A fitted model's guesses (not simulated directly):

Calculations on Y2In on Ge(110) with ML-r²SCAN with HSE06 band edges (remark: this method failed a lab check) yield an n-type Schottky barrier of 0.5 eV.
Calculations on H in an interstitial position (H_i) in sulvanite-type copper vanadium selenide (growth conditions most conducive to defect formation) with ML-r²SCAN with HSE06 band edges (remark: further charges may be stable) yield a formation energy with the Fermi level at midgap of 1.8 eV.
With ML-DFT (r2SCAN), we obtain for Zn2GeSiN4 (P21) a conduction-band effective mass of 0.27 m0.
With ML-r²SCAN+rVV10, we obtain for the interface between Tl(0001) and YF3(010) (remark: this method failed a lab check) a work of separation of 0.3 J m⁻².
With ML-HSE06+SOC, we obtain for the InxGa1−xAs (x = 0.3125)–Al0.1875Ga0.8125As0.8125Sb0.1875 heterointerface on GaAs(001) (remark: this method failed a lab check) a valence band offset ΔEv (positive if lower in Al0.1875Ga0.8125As0.8125Sb0.1875) of -0.1 eV.
Calculations on a (010) slab of Nb6Si5 (C2/m) with ML-DFT (r2SCAN) yield an E_vac − EF of 4.4 eV.
With ML-DFT (PBEsol), we obtain for Zr2Ni2Ga (Immm) a shear modulus μ of 50 GPa.
With ML-r²SCAN+rVV10, we obtain for B2AsSe5 (P2/c) an estimated band gap of 0.8 eV.